Learned estimates of DFT results

Compound  Space group  Method  Remark  Estimated band gap [eV]
K(NH3)2I  No. 15  ML-hybrid DFT (HSE06)  -  4.91
MoMn3Ni12  P4/mmm  ML-hybrid DFT (HSE06)  -  0.00
Li2MnTi3(PO4)6  No. 1  ML-hybrid DFT (HSE06)  -  2.35
Cs3Mg2Cl7 (cesium magnesium chloride)  No. 139  ML-hybrid DFT (HSE06)  -  6.12
ScSbSe3  Pnma  ML-DD-RSH-CAM with spin-orbit coupling  -  1.64
Ba3SeSO  No. 19  ML-DD-RSH-CAM with spin-orbit coupling  -  3.98
TbAlZnSn3Pd5  No. 123  ML-hybrid DFT (HSE06)  4f levels left out  0.00
BeTi(SbO4)2  No. 82  an ML model of an optimally tuned hybrid with spin-orbit coupling  -  4.42
Na4Dy3MnS8 (sodium dysprosium manganese sulfide)  No. 166  ML-hybrid DFT (HSE06)  4f levels left out  0.00
YCd2Sc3Te8 (yttrium cadmium scandium telluride)  No. 166  ML-hybrid DFT (HSE06)  -  0.90
K2ReI2Cl4  I4/mmm  ML-hybrid DFT (HSE06)  -  2.55
SrPd(BO3)2  No. 10  ML-hybrid DFT (HSE06)  -  2.56
Bi4HgTe7 (bismuth mercury telluride)  No. 164  ML-hybrid DFT (HSE06)  -  0.58
KNaNpBr6 (potassium sodium neptunium bromide)  No. 163  ML-hybrid DFT (HSE06)  -  3.16
AuMgN (gold magnesium nitride)  No. 194  ML-hybrid DFT (HSE06)  -  0.00
FeLaAs2O6  C2/c  ML-hybrid DFT (HSE06)  -  3.48